Estimates for ideal, clean interfaces

Crystal; Theory; Remark; Result
Cu(100)/YIr2(111) interface; estimated r2SCAN+rVV10; -; separation work 3.08 J m-2
Ru(0001)/MgMoO4(110) interface; estimated r2SCAN+rVV10; this method failed a lab check: work of separation; separation work 0.9 J m-2
In(101)/ErMg(110) interface; estimated r2SCAN+rVV10; -; separation work 2.05 J m-2
SrRuO3(010)/LaCu2(10-11) interface; estimated r2SCAN+rVV10; -; separation work 3.88 J m-2
Y2BiO2(101)/CaI2(0001) interface; estimated r2SCAN+rVV10; this method failed a lab check: work of separation; separation work 0.27 J m-2
Pd20Te7(01-12)/Cr5B3(112) interface; estimated r2SCAN+rVV10; -; separation work 3.71 J m-2
V(110)–Pd-terminated delafossite-structured PdCoO2(0001) interface; estimated r2SCAN+rVV10; this method has passed no lab check, and failed one on pairs that react; ideal work of separation (W_sep) 6.56 J m-2
Fd-3m HfMo2(110) on Im-3m W(110); estimated r2SCAN+rVV10; -; separation work 5.39 J m-2
TiW(110) [bcc (110)]/NbPd3(101) interface; estimated r2SCAN+rVV10; -; separation work 4.41 J m-2
Cu(110)/Mo2B(001) interface; estimated r2SCAN+rVV10; -; separation work 3.85 J m-2
Na(110)–cubic perovskite-structured SrVO3(110) interface; estimated r2SCAN+rVV10; this method has passed no lab check, and failed one on pairs that react; ideal work of separation (W_sep) 0.93 J m-2
LaSn3(110)/Ni3Se2(01-12) interface; estimated r2SCAN+rVV10; -; separation work 1.59 J m-2